Approximate values from a learned model for possibly hypothetical materials.

- P63/mmc La(0001) on P42/mnm ZnF2(110): ML-r2SCAN+rVV10 with HSE06 band edges (remark: this method failed a lab check) electron Schottky barrier 0.5 eV
- tetragonal TaP(101)/cubic BAs(110): ML-r2SCAN+rVV10 with HSE06 band edges (remark: this method failed a lab check) electron Schottky barrier 1.2 eV
- hexagonal WC(11-20)/orthorhombic Ca₂SiO₄(010): ML-r2SCAN+rVV10 with HSE06 band edges (remark: this method failed a lab check) electron Schottky barrier 1.7 eV
- hexagonal Mg(0001)/monoclinic Nb₂O₅(100): ML-r2SCAN+rVV10 with HSE06 band edges (remark: this method failed a lab check) electron Schottky barrier 0.2 eV
- cubic YSe(100)/monoclinic Ga₂O₃(100): ML-r2SCAN+rVV10 with HSE06 band edges (remark: this method failed a lab check) electron Schottky barrier -0.2 eV
- Fm-3m Au(111) on P-3m1 Ba3MgNb2O9(11-20): ML-r2SCAN+rVV10 with HSE06 band edges (remark: this method failed a lab check) electron Schottky barrier 1.3 eV
- Fd-3m YNi2(110) on P-42m AgIn5Se8(001): ML-r2SCAN+rVV10 with HSE06 band edges (remark: this method failed a lab check) electron Schottky barrier 0.5 eV
- monoclinic NbSe₃(001)/tetragonal Ba₂HfS₄(001): ML-r2SCAN+rVV10 with HSE06 band edges (remark: this method failed a lab check) electron Schottky barrier 0.6 eV
- W5Si3-type V₅Si₃(100)/scheelite-type CaWO₄(112), lattice match 3: ML-r2SCAN+rVV10 with HSE06 band edges (remark: this method failed a lab check) electron Schottky barrier 0.8 eV
- orthorhombic TiSi(001)/trigonal CaMg₂As₂(10-11): ML-r2SCAN+rVV10 with HSE06 band edges (remark: this method failed a lab check) electron Schottky barrier 0.9 eV
- hexagonal MoC(11-20)/cubic BaO(100): ML-r2SCAN+rVV10 with HSE06 band edges (remark: this method failed a lab check) electron Schottky barrier 0.4 eV
- tetragonal WSi₂(110)/rhombohedral FeBO₃(0001): ML-r2SCAN+rVV10 with HSE06 band edges (remark: this method failed a lab check) electron Schottky barrier 1.1 eV
- D019 Ti₃Al(20-21)/cubic InAs(110): ML-r2SCAN+rVV10 with HSE06 band edges (remark: this method failed a lab check) electron Schottky barrier -0.5 eV
- Fm-3m Al(111) on Pnma SrCaGe(100): ML-r2SCAN+rVV10 with HSE06 band edges (remark: this method failed a lab check) electron Schottky barrier 0.6 eV
- face-centered cubic Rh(100)/hexagonal CaAgAs(10-10): ML-r2SCAN+rVV10 with HSE06 band edges (remark: this method failed a lab check) electron Schottky barrier 0.0 eV
- tetragonal V₈N(110)/cubic Cu₃NbSe₄(100): ML-r2SCAN+rVV10 with HSE06 band edges (remark: this method failed a lab check) electron Schottky barrier 0.9 eV
- tetragonal Sr₂Nb₅O₉(001)/tetragonal Rb₂HgO₂(001), lattice match 2: ML-r2SCAN+rVV10 with HSE06 band edges (remark: this method failed a lab check) electron Schottky barrier 0.4 eV
- face-centered cubic Al(100)/monoclinic Y₂SiO₅(11-1): ML-r2SCAN+rVV10 with HSE06 band edges (remark: this method failed a lab check) electron Schottky barrier 1.8 eV
- tetragonal Hf₃Si₂(100)/orthorhombic perovskite BaTiO₃(100): ML-r2SCAN+rVV10 with HSE06 band edges (remark: this method failed a lab check) electron Schottky barrier 0.3 eV
- body-centered cubic W(110)/tetragonal ZnSiAs₂(110), lattice match 2: ML-r2SCAN+rVV10 with HSE06 band edges (remark: this method failed a lab check) electron Schottky barrier 0.7 eV
- hexagonal MgB₂(10-10)/cubic BaZrO₃(100): ML-r2SCAN+rVV10 with HSE06 band edges (remark: this method failed a lab check) electron Schottky barrier 1.1 eV
- 3C-Ag(110)/hexagonal WS₂(0001): ML-r2SCAN+rVV10 with HSE06 band edges (remark: this method failed a lab check) electron Schottky barrier 0.4 eV
- hexagonal Ta₃AlC₂(0001)/orthorhombic Si₂CN₄(100): ML-r2SCAN+rVV10 with HSE06 band edges (remark: this method failed a lab check) electron Schottky barrier 2.8 eV
- P21/m Ta2Se3(10-1) on P4/nmm BaZrN2(001): ML-r2SCAN+rVV10 with HSE06 band edges (remark: this method failed a lab check) electron Schottky barrier 1.6 eV
- P63/mmc AuSn(10-10) on P-4m2 AlGaAs2(100) [zincblende (110)]: ML-r2SCAN+rVV10 with HSE06 band edges (remark: this method failed a lab check) electron Schottky barrier 1.1 eV
- face-centered cubic Au(110)/tetragonal CdAs₂(100), lattice match 3: ML-r2SCAN+rVV10 with HSE06 band edges (remark: this method failed a lab check) electron Schottky barrier 0.3 eV
- Pnma TiSi(210) on F-43m CdSe(100): ML-r2SCAN+rVV10 with HSE06 band edges (remark: this method failed a lab check) electron Schottky barrier 0.2 eV
- cubic LaPb₃(110)/cubic GaSb(110): ML-r2SCAN+rVV10 with HSE06 band edges (remark: this method failed a lab check) electron Schottky barrier 0.5 eV
- fcc Cu(100)/anti-Ruddlesden-Popper Na₄OI₂(001): ML-r2SCAN+rVV10 with HSE06 band edges (remark: this method failed a lab check) electron Schottky barrier 1.4 eV
- β-Mn-type Mo₃Al₂C(100)/cubic In₂O₃(110): ML-r2SCAN+rVV10 with HSE06 band edges (remark: this method failed a lab check) electron Schottky barrier -0.4 eV
- P63/mmc Hf(0001) on P21/c La2Si2O7(011): ML-r2SCAN+rVV10 with HSE06 band edges (remark: this method failed a lab check) electron Schottky barrier 2.4 eV
- orthorhombic Ir₂Si(010)/rhombohedral InSe(0001), lattice match 2: ML-r2SCAN+rVV10 with HSE06 band edges (remark: this method failed a lab check) electron Schottky barrier 0.1 eV